| Crystal | Space group | System | Theory | Remark | Result |
|---|---|---|---|---|---|
| NiLaBaS3 | Cmcm | - | ML-r²SCAN | - | shear modulus G 24.2 GPa |
| Ba(110) on VC(001) (rock salt structure) | - | - | ML-r2SCAN+rVV10 | this method failed a lab check | interfacial work of separation 1.54 J m-2 |
| non-crystalline Ti–Ba–Al–O (18.4 at.% Ti, 13.7 at.% Ba, 7 at.% Al and 60.9 at.% O) | - | - | ML-r2SCAN+rVV10 | a learned potential made the glass | Young's modulus 69 GPa |
| trigonal Hf$_{4}$CO | P$\bar{3}$m1, trigonal | Hf and O on each other's sites, charge: 0 | ML-r²SCAN | - | ΔE for site exchange of a nearby atom pair 7.14 eV |
| non-crystalline Si–Mg–O–N (34.4 at.% Si, 6.1 at.% Mg, 28.6 at.% O and 30.9 at.% N) | - | - | ML-r2SCAN+rVV10 | a learned potential made the glass | dens. 2.81 g/cm3 |
| trigonal PrHfSbO$_{6}$ | P312, trigonal | interstitial O (O$_\text{i}$), optimal growth conditions for forming the defect | ML-r2SCAN with HSE06 band edges | further charges may be stable | defect formation enthalpy with the Fermi energy at midgap 2.54 eV |
| non-crystalline Y–Si–Sc–Sr–O (15.8 at.% Y, 10.4 at.% Si, 9.2 at.% Sc, 3.1 at.% Sr and 61.5 at.% O) | - | - | ML-r²SCAN | a learned potential made the glass | formation energy E$_{f}$ -3.47 eV per atom |
| anti-CdI2-structured Nb$_{2}$C (01$\bar{1}$2) with a Ni (111) overlayer | - | - | ML-r2SCAN+rVV10 | this method failed a lab check | interfacial work of separation 3.91 J m-2 |
| monoclinic WO$_{3}$ (010) surface | P2$_{1}$/c, monoclinic | - | ML-r2SCAN+U | - | surface formation energy 0.68 J m-2 |
| Pm-3m Ca3SnO(110) on Pm-3m BaZrO3(110), fit 2 | - | - | ML-r2SCAN+rVV10 with HSE06 band edges | - | band offset VBM(Ca$_{3}$SnO) − VBM(BaZrO$_{3}$) 4.89 eV |
| non-crystalline Si–La–Ga–O (22.1 at.% Si, 7.5 at.% La, 6 at.% Ga and 64.4 at.% O) | - | - | ML-r2SCAN+rVV10 | a learned potential made the glass | Young's modulus 70 GPa |
| interface of MgSTe (Te content 68.75%) with ZnMgTe (Zn content 31.25%) grown on GaSb(110) | - | - | ML-HSE06 with spin–orbit coupling | this method failed a lab check | band offset VBM(MgS$_{0.3125}$Te$_{0.6875}$) − VBM(Zn$_{0.3125}$Mg$_{0.6875}$Te) -0.46 eV |
| non-crystalline Ta–Si–Y–Sc–O–N (18.05 at.% Ta, 12.74 at.% Si, 3.89 at.% Y, 0.71 at.% Sc, 38.76 at.% O and 25.84 at.% N) | - | - | an ML model of a learned potential | - | dens. 5.96 g/cm3 |
| cubic Ba$_{6}$Sn$_{23}$ | Fm$\bar{3}$m, cubic | - | ML-r2SCAN, quasi-harmonic to first order | - | mean linear thermal expansion coefficient at 300 K from r2SCAN 20.9 ×10⁻⁶ K⁻¹ |
| Gd4Mg | I4/mmm | - | ML-r²SCAN | - | bulk modulus B$_{0}$ 37.2 GPa |
| amorphous Si58Al22Sr20 oxynitride with 34% N | - | - | ML-r2SCAN+rVV10 | a learned potential made the glass | ΔE$_{f}$ -2.44 eV per atom |
| CdTa | Pm-3m | - | ML-r²SCAN | - | bulk modulus B$_{0}$ 131 GPa |
| Ni with In in solid solution (800 K) | - | - | ML-r²SCAN | - | Gibbs free energy of grain boundary segregation -0.73 eV |
| LaHoOF4 | Pnma | - | ML-r²SCAN | - | formation enthalpy -3.92 eV per atom |
| HfIr3 on Ge(111) | - | - | ML-r²SCAN | - | interfacial energy γ 0.77 J m-2 |
| monoclinic VSbO$_{5}$ | P2$_{1}$, monoclinic | - | ML-r2SCAN+U | - | estimated E$_{g}$ 2.40 eV |
| tetragonal YBi$_{2}$O$_{4}$Br | P4/mmm, tetragonal | - | ML-r²SCAN | - | hole effective mass m$_{h}$* 0.99 m0 |
| tetragonal MgAl$_{10}$FeO$_{19}$ | P4/ncc, tetragonal | neutral Fe monovacancy (VFe), Fe-rich chemical potentials | ML-r²SCAN | - | E$_{f}$ 8.93 eV |
| monoclinic Ni$_{4}$Cu$_{2}$Zn | C2/m, monoclinic | - | ML-r²SCAN | - | Drude plasma frequency 4.92 eV |